Estimated by a model fitted to DFT

{"formula": "Fm-3m Au(100) on Cmcm CaAg(001)", "xc": "ML-predicted r2SCAN+rVV10", "ideal work of separation (W_sep) [J/m2]": 2.59}